## intermetallic RhTi14Fe (P4/mmm)
ML-DFT (r2SCAN) results
mean acoustic wave velocity: 2.85 km/s